Machine-learning estimates for materials that may not exist (not calculations):

Within ML-r2SCAN+rVV10 with HSE06 band edges, ZrO2(110) (polar orthorhombic hafnia structure) with a Cu(001) overlayer is found to have an Ec − EF at the interface of 2.14 eV.
I-42d ZnCN2(110) on Fm-3m PbS(100) was studied in ML-r2SCAN+rVV10 with HSE06 band edges, where its VBO (ZnCN2 − PbS) equals -2.19 eV.
a cubic TiN(100) contact to rhombohedral B(11-20) was studied in ML-r2SCAN+rVV10 with HSE06 band edges (remark: this method failed a lab check), where its Ec − EF at the interface equals 1.93 eV.
Within an ML model of a dielectric-dependent hybrid + SOC, the AgTaxNb1−xO3 (x = 0.75)/LaAlxLu1−xO3 (x = 0.75) interface, (001) orientation, at the in-plane lattice constant of La0.5Bi0.5AlO3 (remark: this method failed a lab check) is found to have a CBO (LaAl0.75Lu0.25O3 − AgTa0.75Nb0.25O3) of 2.69 eV.
rhombohedral Ti5Al2C3(0001) on B1 KF(100) was studied in ML-r2SCAN+rVV10 (remark: this method failed a lab check), where its work per unit area to separate the interface into two free surfaces equals 0.62 J/m2.
Within ML-r2SCAN+rVV10 with HSE06 band edges, an orthorhombic PtSi(011) contact to hexagonal Li3P(10-11) (remark: this method failed a lab check) is found to have an Ec − EF at the interface of 0.26 eV.
The (10-2) surface of TiMn3Al2O8 (space group P-1) was studied in ML-r²SCAN, where its surface energy γ equals 1.14 J/m2.
Within ML-r²SCAN, the AlGaSb2(110)–Ti3SiC2 interface is found to have an interfacial energy of -0.18 J/m2.
Within ML-r²SCAN, BaCr2O4 (space group #194) is found to have an incompressibility of 137 GPa.
Within ML-r²SCAN, Ba6Pd3Au (space group P21/m) is found to have a predicted band gap Eg of 0.00 eV.
Within ML-r2SCAN+U, LaTi3O6 (space group #19) is found to have an electron effective mass of 5.8 m₀.
Within ML-r²SCAN, Sc3GeN2 (space group P3221) is found to have a formation energy from the elements of -1.65 eV per atom.
The (215) surface of Si2Ta3 (space group I4/mmm) was studied in ML-r²SCAN, where its work function φ equals 4.26 eV.
monoclinic BiS2(10-1) on rhombohedral RbLaO2(10-14) was studied in ML-r2SCAN+rVV10 (remark: this method failed a lab check), where its work per unit area to separate the interface into two free surfaces equals 0.75 J/m2.
Within ML-r2SCAN+rVV10, Ge18H24N2O4Ir (space group P-1) is found to have a formation energy from the elements of -0.21 eV per atom.
An As_Te center in As2Te3O11 (space group #2) was studied in ML-r2SCAN with HSE06 band edges (remark: further charges may be stable), where its ε(0/-) − Ev equals 1.84 eV.